Rough figures, taken from calculations and perturbed at random

Crystal	System	Method	Remark	Binding energy for E_F pinned at mid-gap [eV]
polar orthorhombic HfO2	O_i-O_i complex	approximate HSE06	O_i–O_i(-4) may not be converged	0.44